Estimates, from a fitted model

For each compound: ML-estimated thermal conductivity [W/(cm K)]; ML-estimated thermal expansion coefficient [10⁻⁶/K]; ML-estimated atomic volume [Å³]; ML-estimated melting point T_m [kelvin]
K$_3$Sr$_3$GaP$_4$ = 0.0135, 19.8, 29, 1300
Cd$_{0.08}$Zn$_{0.92}$Te = 0.053, 8.2, 28, 1400
TlNaTiO$_3$ = 0.0133, 16.1, 15.3, 1100
Zn$_{0.7}$Sr$_{0.3}$F$_2$ = 0.0245, 12.8, 13.7, 1300
Na$_{0.3}$Cs$_{0.7}$H = 0.0116, 31.9, 27, 640
Rb$_2$AlSe$_5$Br$_{17}$ = 0.0051, 37.3, 33, 480
Sr₄CsTa₃O₁₂ = 0.0167, 10.8, 14.8, 2100
Ga4S3 = 0.0197, 13.2, 21, 1000
CuCo$_{0.94}$Sn$_{1.06}$S$_4$ = 0.0196, 11.9, 18.5, 1100
La$_4$Lu$_6$Si$_6$Te$_2$O$_{25}$ = 0.0230, 7.8, 13.9, 2000
TbFe₄Sb₁₂ = 0.0151, 13.2, 22, 1200
Er$_2$GeO$_5$ = 0.0356, 7.2, 13.6, 2100
B$_2$Se$_3$ = 0.087, 17.3, 22, 760
Y$_3$Na$_6$Lu$_3$AuF$_{27}$ = 0.0195, 18.9, 13.1, 1100
PGaSe$_3$ = 0.0182, 13.2, 25, 870
LiBiTe$_2$ = 0.0070, 23.8, 29, 1000
PrNi$_2$As$_2$ = 0.152, 16.8, 16.4, 1700
KAg$_2$I$_3$ = 0.00187, 33.9, 36, 630
Sr$_3$AlN$_3$ [P6$_3$/m, No. 176] = 0.0234, 13.7, 18.6, 1600
Gd2Te2O7 = 0.0182, 11.4, 14.8, 1600
LiDyTe2 [R-3m] = 0.0148, 19.1, 29, 1600
Tl$_{0.136}$K$_{0.544}$Li$_{0.3}$InTe$_2$ [I$\bar{4}$2d, No. 122] = 0.0053, 22.0, 34, 890
Ni$_3$SnO = 0.139, 13.6, 12.1, 1300
Lu$_3$B$_5$O$_{12}$ = 0.089, 6.2, 9.5, 1800